Surrogate-model predictions

estimated HSE run on wurtzite zinc monoxide [P6_3mc], Cl-for-O substitution neighboring a Zn self-interstitial (remark: shallow levels aren't counted) finished: trap level Et − Ev (+3/+1) = 2.31 eV
estimated HSE run on cubic yttrium sesquioxide, Fe interstitial neighboring the Ni interstitial (remark: shallow levels aren't counted) finished: trap level Et − Ev (+2/+1) = 2.85 eV
ML-estimated HSE run on elemental silicon-I, substitutional Pd dopant neighboring a substitutional Te dopant (remark: shallow levels aren't counted) finished: trap level Et − Ev (+2/+1) = 0.25 eV
ML-predicted HSE run on zinc-blende GaAs [F-43m], Sn on Ga's site next to Ti on Ga's site (remark: shallow levels aren't counted) finished: trap level Et − Ev (+2/+1) = 0.41 eV
ML-HSE run on α-quartz germanium(IV) oxide [P3_121], Ga-for-Ge substitution neighboring an Y-for-Ge substitution (remark: shallow levels aren't counted) finished: trap level Et − Ev (−1/−2) = 3.2 eV
ML-HSE run on beta-Si3N4 [P63/m], As on Si's site next to Ge on Si's site (remark: shallow levels aren't counted) finished: trap level Et − Ev (+1/−1) = 3.47 eV
ML-estimated HSE run on C [Fd-3m], Ge on C's site next to a vacancy of C (remark: shallow levels aren't counted) finished: trap level Et − Ev (+1/0) = 0.3 eV
ML-predicted HSE run on anatase TiO2 [I41/amd], interstitial Fe next to interstitial Ti (remark: shallow levels aren't counted) finished: trap level Et − Ev (+5/+4) = 2.82 eV
estimated HSE run on beta-gallium sesquioxide [C2/m], Li-for-Ga substitution neighboring a Re-for-Ga substitution (remark: shallow levels aren't counted) finished: trap level Et − Ev (+2/+1) = 1.64 eV
surrogate HSE run on h-boron nitride, C-for-B substitution neighboring a Cd-for-B substitution (remark: shallow levels aren't counted) finished: trap level Et − Ev (−1/−2) = 5.5 eV
ML-predicted HSE run on romarchite (tin(II) oxide), I-for-O substitution neighboring a Na-for-Sn substitution (remark: shallow levels aren't counted) finished: trap level Et − Ev (+1/0) = 0.19 eV
ML-HSE run on zinc-blende indium monophosphide [F-43m], Be-for-In substitution neighboring a Ga-for-P substitution (remark: shallow levels aren't counted) finished: trap level Et − Ev (+3/+1) = 0.41 eV
surrogate HSE run on rock-salt magnesium monoxide, P-for-O substitution neighboring a Te-for-O substitution (remark: shallow levels aren't counted) finished: trap level Et − Ev (0/−1) = 3.23 eV
surrogate HSE run on monoclinic hafnium(IV) oxide, Nb-for-Hf substitution neighboring a Zr-for-Hf substitution (remark: shallow levels aren't counted) finished: trap level Et − Ev (0/−1) = 4.5 eV
surrogate HSE run on α-quartz silicon(IV) oxide, Cd-for-Si substitution neighboring an O self-interstitial (remark: shallow levels aren't counted) finished: trap level Et − Ev (−1/−2) = 4.36 eV
ML-HSE run on HfZrO4 [Pc], Ga on Zr's site next to Ti on Hf's site, an ordered alloy (remark: shallow levels aren't counted) finished: trap level Et − Ev (0/−1) = 0.89 eV